* HgCrSbI4Br4 (space group P1, #1): ML-r2SCAN+U predicted band gap 1.25 eV